Estimates, from a fitted model

For each compound: ML-estimated c lattice parameter [angstroms]; ML-estimated Debye temperature θ_D [K]; ML-estimated thermal conductivity [W/(m K)]; ML-estimated volume per atom [Å³]; ML-estimated bulk modulus [GPa]
PtIn2Hf6 [P-62m, #189] is 3.418 240 12 21.3 126
Ag3Al7Lu [R-3c] is 11.75 360 30 17.44 94
GaLiNa2F6 [R-3m, #166] is 16.04 430 2.7 11.25 52
CuPrGe [P-62m, #189] is 6.93 290 8 20.9 85
Tl3Cr2Cl9 [P63/mmc] is 11.77 160 0.61 25.7 19.7
VPrSi3 [P63/mmc, #194] is 6.29 460 4.5 17.20 119
LiSc0.9Cr0.1S2 [R-3m, #166] is 19.43 430 2.5 17.69 60
Tb12Fe1.31Mg3.69 [I4/mmm, #139] is 9.44 190 2.0 28.4 45.7
CoNdTeO6 [P-3, #147] is 6.00 430 4.0 12.51 142
NaTmSe2 [R-3m] is 21.32 250 2.9 24.9 42.8
PrCaAsO [R-3m, #166] is 20.76 320 2.9 21.7 77
SnZn2SiP4 [I-4, #82] is 11.03 410 12 20.8 81
Ca2Sb7Pt12 [P63/m, #176] is 5.67 190 7.4 19.34 139
Mn3Sb6O11 [P-3m1, #164] is 5.99 250 2.6 16.41 48.8
GdAuCd [P-62m] is 3.526 180 15 22.7 80
Au4Ni21Pr5 [P6/mmm, #191] is 5.84 320 23 14.85 137
ReIn2 [I4/mmm] is 6.85 260 12 21.2 103
ScSiO11N3 [R-3c, #167] is 12.48 380 2.8 14.11 31.0
BaCu2As1.9P0.1 [I4/mmm, #139] is 12.36 240 11 20.6 58
Y2SeS2 [P-3m1] is 9.73 290 4.6 25.1 65
GeMnPd5 [P4/mmm, #123] is 6.54 290 23 14.84 160
Al7Rh3Lu [R-3c, #167] is 11.56 430 17 15.66 142
Pt0.08Re0.92 [P63/mmc, #194] is 5.57 410 37 14.68 369
BeKSb [P4/nmm, #129] is 8.98 280 8.0 27.2 31.3